Surrogate-model predictions

## orthorhombic CaAg(001)/fcc Rh(111)
estimated r2SCAN+rVV10 results
work of separation: 2.8 J/m²

## tetragonal ZrS(001)/chalcopyrite CuBS$_2$(101)
estimated r2SCAN+rVV10 results
remark: this method failed a lab check: work of separation
work of separation: 0.65 J/m²

## hexagonal NiAs(10$\bar{1}$1)/cubic HfO$_2$(111)
estimated r2SCAN+rVV10 results
remark: this method failed a lab check: work of separation
work of separation: 0.93 J/m²

## cubic TbHg(111)/rhombohedral Ti$_2$O$_3$(0001)
estimated r2SCAN+rVV10 results
work of separation: 3.08 J/m²

## cubic Cu$_3$Au(100)/tetragonal Cu$_2$CdSiTe$_4$(001)
estimated r2SCAN+rVV10 results
remark: this method failed a lab check: work of separation
work of separation: 1.46 J/m²

## orthorhombic GdAlO$_3$(100)/cubic Gd$_2$O$_3$(110)
estimated r2SCAN+rVV10 results
work of separation: 1.21 J/m²

## hexagonal La(0001)/cubic TmMg(110)
estimated r2SCAN+rVV10 results
work of separation: 1.91 J/m²

## hexagonal Ti$_5$Si$_3$(10$\bar{1}$0)/cubic Xe(110)
estimated r2SCAN+rVV10 results
remark: this method failed a lab check: work of separation
work of separation: 0.32 J/m²

## orthorhombic Ta$_3$N$_5$(001)/trigonal Ag$_2$BaS$_2$(0001)
estimated r2SCAN+rVV10 results
work of separation: 1.43 J/m²

## C2/c Cu6Sn5(001) on Fm-3m Cu(111)
estimated r2SCAN+rVV10 results
work of separation: 2.41 J/m²

## L21 Co$_2$FeAl(110)/tetragonal TiAl$_3$(001)
estimated r2SCAN+rVV10 results
work of separation: 3.82 J/m²

## cubic V$_3$Sb(100)/cubic ZrRu(100)
estimated r2SCAN+rVV10 results
work of separation: 4.48 J/m²

## monoclinic MoO$_2$(100)/tetragonal V$_3$B$_2$(100)
estimated r2SCAN+rVV10 results
work of separation: 3.12 J/m²

## rock-salt PaAs(100)/fcc Th(111)
estimated r2SCAN+rVV10 results
work of separation: 2.08 J/m²

## Fm-3m ThSe(100) on I4/mcm Hf2Ge(101)
estimated r2SCAN+rVV10 results
work of separation: 1.94 J/m²

## C2/m Ni3Sn4(001) on Fm-3m Ag(110)
estimated r2SCAN+rVV10 results
work of separation: 1.78 J/m²

## Rh(111) on Ta2O5(110) (B-type pentoxide structure)
estimated r2SCAN+rVV10 results
remark: this method failed a lab check: a work of adhesion's change between two substrates
work of separation: 1.4 J/m²

## CaCu5-type ThIr$_5$(0001)/monoclinic Nb$_6$C$_5$(11$\bar{1}$)
estimated r2SCAN+rVV10 results
work of separation: 4.71 J/m²

## P63/mcm Hf5Si3(10-10) on P63/mmc Hf(0001)
estimated r2SCAN+rVV10 results
work of separation: 4.06 J/m²

## tetragonal TiAl$_3$(112)/C49 ZrSi$_2$(010)
estimated r2SCAN+rVV10 results
work of separation: 3.59 J/m²

## tetragonal WSi$_2$(001)/α-Ti$_3$SiC$_2$(0001)
estimated r2SCAN+rVV10 results
work of separation: 4.72 J/m²

## cubic Cu$_3$Au(111)/hexagonal LaBr$_3$(10$\bar{1}$0)
estimated r2SCAN+rVV10 results
remark: this method failed a lab check: work of separation
work of separation: 0.44 J/m²

## pyrite-type PdSb$_2$(100)/orthorhombic YF$_3$(010)
estimated r2SCAN+rVV10 results
remark: this method failed a lab check: work of separation
work of separation: 0.24 J/m²

## Mg(0001) on top of CoO-terminated PtCoO$_2$(01$\bar{1}$1)
estimated r2SCAN+rVV10 results
remark: this method has passed no lab check, and failed one on pairs that react
work of separation: 2.48 J/m²